Machine-learning estimates, not calculations

formula & space group & case & functional & result \\
\hline
ZnO (zinc oxide) & - & substitutional Sr on the Zn site paired with substitutional In on the Zn site & ML-estimated HSE06 & binding energy for (In_Zn–Sr_Zn)^{1+} from In_Zn^{1+} + Sr_Zn^{0} (isolated defects minus complex) -0.03 eV \\
2H-MoS2 & P63/mmc & Al on Mo's site next to interstitial Na & ML-HSE06 & binding energy for (Al_Mo–Na_i)^{2-} from Al_Mo^{3-} + Na_i^{1+} (isolated defects minus complex) 1.34 eV \\
m-zirconia & - & Zr vacancy defect paired with substitutional Si on the O site & surrogate HSE06 & binding energy for neutral pair from neutral constituents (isolated defects minus complex) 9.39 eV \\
rutile germanium dioxide & P4_2/mnm & interstitial Li paired with substitutional C on the O site & ML-predicted HSE06 & binding energy for (C_O–Li_i)^{1+} from C_O^{0} + Li_i^{1+} (isolated defects minus complex) 0.34 eV \\
α-quartz SiO2 & P3221 & Al on Si's site next to Si on O's site & ML-estimated HSE06 & binding energy for (Al_Si–Si_O)^{1-} from Al_Si^{1-} + Si_O^{0} (isolated defects minus complex) -0.04 eV \\
4H-silicon carbide & P6_3mc & interstitial Ni paired with a C-on-Si antisite defect & ML-predicted HSE06 & binding energy for (C_Si–Ni_i)^{1-} from C_Si^{0} + Ni_i^{1-} (isolated defects minus complex) 1.27 eV \\
ZnTe & F-43m & Ge on Zn's site next to interstitial Cu & ML-HSE06 & binding energy for neutral pair from neutral constituents (isolated defects minus complex) 0.36 eV \\
HfZrO4 & Pc & Ga on Hf's site next to Ge on Hf's site, an ordered alloy & surrogate HSE06 & binding energy for (Ga_Hf–Ge_Hf)^{1+} from Ga_Hf^{0} + Ge_Hf^{1+} (isolated defects minus complex) 0.46 eV \\
cubic Sc2O3 & Ia-3 & Cl on O's site next to interstitial Na & ML-estimated HSE06 & binding energy for (Cl_O–Na_i)^{2+} from Cl_O^{1+} + Na_i^{1+} (isolated defects minus complex) -0.08 eV \\
GaAs (gallium arsenide) & - & substitutional Sn on the Ga site paired with substitutional F on the As site & ML-HSE06 & binding energy for neutral pair from neutral constituents (isolated defects minus complex) 0.98 eV \\
MgO (magnesium oxide) & - & interstitial H paired with substitutional Sc on the Mg site & ML-HSE06 & binding energy for Fermi energy at the valence band edge (isolated defects minus complex) -0.45 eV \\
monoclinic hafnium oxide & P2_1/c & interstitial N paired with substitutional Sn on the Hf site & ML-estimated HSE06 & binding energy for Fermi level at the host's own trapped hole's level (isolated defects minus complex) 0.5 eV \\
diamond (carbon) & - & interstitial Li paired with a substitutional Be impurity & ML-HSE06 & binding energy for Fermi energy at the valence band edge (isolated defects minus complex) 2.08 eV \\
hexagonal La2O3 & P-3m1 & vacancy of O next to interstitial C & surrogate HSE06 & binding energy for (Vac_O–C_i)^{2+} from Vac_O^{2+} + C_i^{0} (isolated defects minus complex) 1.09 eV \\
zincblende zinc sulfide & - & substitutional Na on the Zn site paired with substitutional Ba on the Zn site & ML-estimated HSE06 & binding energy for (Ba_Zn–Na_Zn)^{0} from Ba_Zn^{0} + Na_Zn^{1-} + h⁺ (isolated defects minus complex) 0.28 eV \\
cubic Cu2O (cuprous oxide) & Pn-3m & substitutional S on the O site paired with substitutional C on the O site & surrogate HSE06 & binding energy for (C_O–S_O)^{0} from C_O^{0} + S_O^{0} (isolated defects minus complex) 0.49 eV \\
β-gallium oxide & C2/m & substitutional Sr on the Ga site paired with substitutional Mg on the Ga site & estimated HSE06 & binding energy for (Mg_Ga–Sr_Ga)^{1+} from Mg_Ga^{0} + Sr_Ga^{1+} (isolated defects minus complex) 0.76 eV \\
rhombohedral LaAlO3 & R-3c & Na on La's site next to Sn on La's site & surrogate HSE06 & binding energy for (Na_La–Sn_La)^{0} from Na_La^{1-} + Sn_La^{1+} (isolated defects minus complex) 0.4 eV \\
h-boron nitride & P6_3/mmc & interstitial H paired with substitutional Se on the N site & surrogate HSE06 & binding energy for (Se_N–H_i)^{2+} from Se_N^{1+} + H_i^{1+} (isolated defects minus complex) -0.97 eV \\
GaN (gallium nitride) & - & substitutional Ta on the Ga site paired with substitutional O on the N site & ML-HSE06 & binding energy for (O_N–Ta_Ga)^{2+} from O_N^{1+} + Ta_Ga^{1+} (isolated defects minus complex) -0.51 eV \\
CuAu-I ordered InGaAs2 & P-4m2 & Te on As's site next to interstitial Cu, an ordered alloy & estimated HSE06 & binding energy for Fermi energy at the conduction band edge (isolated defects minus complex) -0.31 eV \\
α-Al2O3 & R-3c & Se on O's site next to Sr on Al's site & ML-HSE06 & binding energy for (Se_O–Sr_Al)^{3+} from Se_O^{2+} + Sr_Al^{1+} (isolated defects minus complex) 2.39 eV \\
GaP (gallium phosphide) & - & interstitial C paired with substitutional Nb on the Ga site & ML-predicted HSE06 & binding energy for (Nb_Ga–C_i)^{0} from Nb_Ga^{0} + C_i^{0} (isolated defects minus complex) 1.32 eV \\
rutile SnO2 & P42/mnm & Al on Sn's site next to Si on Sn's site & ML-predicted HSE06 & binding energy for Fermi energy at mid-gap (isolated defects minus complex) 0.07 eV \\